Estimates from a network trained on simulations for materials that may not exist (not first-principles results).

When orthorhombic BiIO (Pnma) is calculated with ML-r2SCAN and r2SCAN+rVV10, the static dielectric constant is 38.